Estimates for ideal, clean interfaces

crystal, functional, remark, work of separation (WoS) [J m⁻²]
Pt₂B(101̄0) on top of Cu₂O(111), ML-estimated r²SCAN+rVV10, this method failed a lab check: work of separation, 2.3